Estimates, from a fitted model

For each compound: ML-estimated electrical resistivity [μΩ cm]; ML-estimated formation enthalpy [eV per atom]; ML-estimated mean atomic volume [Å^3]
TmSiRh [Pnma] 72, -1.10, 17.32
LiMg$_{3}$ 6.4, -0.06, 21.9
La0.96Pr0.04VSb3 100, -0.69, 24.9
Sr$_{9}$Nb$_{10}$Te$_{30}$ 227, -0.98, 30.1
TlMnSiFe2C2 199, 0.00, 12.33
CeRh$_{3}$N 74, -0.81, 14.38
InB$_{2}$Pt$_{2}$C 77, -0.17, 12.63
Ti$_{3}$CoC$_{4}$ [C2/m] 75, -0.68, 9.67
Fe$_{2}$AlN 105, -0.48, 10.25
RhSi0.98Ge0.02 108, -0.78, 13.18
LaMg$_{2}$Pd 52, -0.54, 23.3
Ga$_{2}$Te 59, -0.27, 25.3
PtSi10 64, -0.12, 16.53
V4Fe6N5 146, -0.57, 9.54
NbAsGe 313, -0.56, 16.82
BaNaS 56, -1.56, 31.7